Within ML-hybrid DFT (HSE06), ordered Ba$_{0.5}$Sr$_{0.5}$Si$_2$O$_2$N$_2$ (space group P1) is found to have a high-frequency relative permittivity of 3.29.
Within ML-r2SCAN0, ordered K$_{1.5}$Li$_{1.5}$F$_5$ (space group P$\bar{4}$2m) is found to have a high-frequency relative permittivity of 2.09.
NdLuSc$_2$O$_6$ (space group Ibca) was studied in ML-DFT (r2SCAN), where its electronic contribution to the dielectric constant from r2SCAN equals 4.16.
CsNb9ZnCdBr24Cl5 (space group P-1) was studied in ML-r2SCAN and r2SCAN+rVV10, where its high-frequency relative permittivity equals 5.38.
ordered CsNa$_{1.5}$K$_{0.5}$TaO$_4$ (space group Pma2) was studied in ML-DFT (r2SCAN), where its high-frequency relative permittivity equals 2.66.
Rb$_5$PuO$_6$ (space group C2/c) was studied in ML-hybrid DFT (HSE06), where its high-frequency relative permittivity equals 3.06.
TbB$_3$O$_6$ (space group Pbcn) was studied in ML-DFT (r2SCAN), where its high-frequency relative permittivity equals 3.07.
Within ML-DFT (r2SCAN), Ba$_6$Na$_{13}$Pu$_3$U$_2$O$_{30}$ (space group P3m1) is found to have an electronic contribution to the dielectric constant from r2SCAN of 3.73.
Within ML-DFT (r2SCAN), SnSiSe$_3$ (space group C2/m) is found to have an electronic contribution to the dielectric constant from r2SCAN of 8.1.
Cs$_3$RbMn$_2$PdF$_{12}$ (space group P4/nmm) was studied in ML-hybrid DFT (HSE06), where its high-frequency relative permittivity equals 2.39.
Within ML-DFT (r2SCAN), Zn2Sn2AsP3 (space group C2) is found to have an electronic contribution to the dielectric constant from r2SCAN of 11.2.
Within ML-r2SCAN+U and HSE06, MnScWO$_6$ (space group P4$_2$nm) is found to have a high-frequency relative permittivity of 5.26.
Within ML-HSEsol, Mg$_2$Al$_2$CdSi$_2$As$_8$ (space group Cm) is found to have a high-frequency relative permittivity of 9.6.
InSbS (space group Cm) was studied in ML-hybrid DFT (HSE06), where its high-frequency relative permittivity equals 9.2.
yttrium gallium garnet (Y$_3$Ga$_5$O$_{12}$) was studied in ML-r2SCANh, where its high-frequency relative permittivity equals 3.68.
C6H4N2S3 (space group Cc) was studied in ML-hybrid DFT (HSE06), where its high-frequency relative permittivity equals 3.52.
Within ML-hybrid DFT (HSE06), LaAlSe2 (space group I-42d) is found to have a high-frequency relative permittivity of 11.8.
Cu$_2$NbVO$_6$ (space group I4/mmm) was studied in ML-r2SCAN+U and HSE06, where its high-frequency relative permittivity equals 7.26.
Ba$_5$V$_3$O$_{12}$F apatite was studied in ML-hybrid DFT (HSE06), where its high-frequency relative permittivity equals 3.13.
Sr$_3$Bi$_2$O$_6$ (space group I4/mmm) was studied in ML-hybrid DFT (HSE06), where its high-frequency relative permittivity equals 4.97.
Within ML-HSE06, on the structure from r2SCAN+U, KBaAlMoO6 (space group Fmmm) is found to have a high-frequency relative permittivity of 4.34.
Mg2ZnN2 (space group I4/mmm) was studied in ML-HSE06, on the structure from B3LYP, where its electronic contribution to the relative permittivity at the HSE06 level equals 5.51.
GaTiO$_3$ (space group C2/m) was studied in ML-hybrid DFT (HSE06), where its high-frequency relative permittivity equals 4.57.
Within ML-r2SCAN and PBEsol+U, La2Co2S5 (space group P21) is found to have a high-frequency relative permittivity of 10.8.